Estimated by a model fitted to DFT

surrogate HSE06 gives the nearest-neighbour configuration of Be on the Ga sublattice and Re substituting for Ga in wurtzite GaN (remark: shallow levels aren't counted) a distance of the 0/-1 level below the conduction band of 0.23 eV.
ML-predicted HSE06 gives substitutional Sc on the Si sublattice paired with substitutional Zn on the Si sublattice in α-quartz SiO2 [P3221] (remark: shallow levels aren't counted) a transition level below conduction band (-1/-2) of 4.74 eV.